Pt3Si/SiGe (100) interface by ML-r²SCAN → interface energy -0.23 J m-2
yttrium monoselenide/AlGaSb2 (001) interface by ML-r²SCAN → interface energy -0.03 J m-2
YGa2/InAlP2 (001) interface by ML-r²SCAN → interface energy -0.20 J m-2
Nb3Ga/silicon (111) interface by ML-r²SCAN → interface energy 0.05 J m-2
Mg2Cu/InAlAs2 (001) interface by ML-r²SCAN → interface energy 0.12 J m-2
YAg on c-BN(001) by ML-r²SCAN → interface energy 2.02 J m-2
Pb on Cd2SeTe(110) by ML-r²SCAN → interface energy 0.28 J m-2
titanium trialuminide/SiGe (100) interface by ML-r²SCAN → interface energy 1.02 J m-2
Ti3Ga/beryllium telluride (110) interface by ML-r²SCAN → interface energy 0.55 J m-2
palladium monogermanide/c-BN (001) interface by ML-r²SCAN → interface energy 4.84 J m-2
TaPd2/zinc selenide (110) interface by ML-r²SCAN → interface energy 1.05 J m-2
ScNi2Ga/silicon (100) interface, with segregated Mo by ML-r²SCAN → interface energy 0.19 J m-2
vanadium nitride/AlGaAs2 (001) interface by ML-r²SCAN → interface energy 0.76 J m-2
ScPd3/diamond (111) interface by ML-r²SCAN → interface energy 3.53 J m-2
Pt5Ga3/indium arsenide (110) interface by ML-r²SCAN → interface energy 0.58 J m-2
vanadium monoboride/silicon (100) interface by ML-r²SCAN → interface energy 2.11 J m-2
divanadium carbide/cadmium sulfide (10-10) interface by ML-r²SCAN → interface energy 0.93 J m-2
lithium/aluminum nitride (000-1) interface by ML-r²SCAN → interface energy 1.16 J m-2
Pt2Sn3 on AlGaSb2(110) by ML-r²SCAN → interface energy 0.40 J m-2
ScAu/germanium (100) interface by ML-r²SCAN → interface energy 0.16 J m-2
TaPd3/silicon (111) interface by ML-r²SCAN → interface energy -0.05 J m-2
rhenium diboride/beryllium telluride (110) interface by ML-r²SCAN → interface energy 2.79 J m-2
osmium/CdZnTe2 (001) interface by ML-r²SCAN → interface energy 2.11 J m-2
Y5Ge3/gallium phosphide (110) interface by ML-r²SCAN → interface energy -0.69 J m-2
diruthenium phosphide/zinc telluride (001) interface by ML-r²SCAN → interface energy 1.08 J m-2
BeAu on GaP(110) by ML-r²SCAN → interface energy 0.88 J m-2
lanthanum dicarbide/silicon (110) interface, with segregated Sb by ML-r²SCAN → interface energy 0.26 J m-2
ScIn3/cadmium sulfide (000-1) interface by ML-r²SCAN → interface energy -0.67 J m-2
Ni2Ga3/zinc oxide (0001) interface by ML-r²SCAN → interface energy 1.34 J m-2
zirconium/germanium (110) interface by ML-r²SCAN → interface energy -1.96 J m-2
TaPt2/gallium antimonide (100) interface by ML-r²SCAN → interface energy 0.76 J m-2
Ru2Si/cadmium selenide (000-1) interface by ML-r²SCAN → interface energy 1.22 J m-2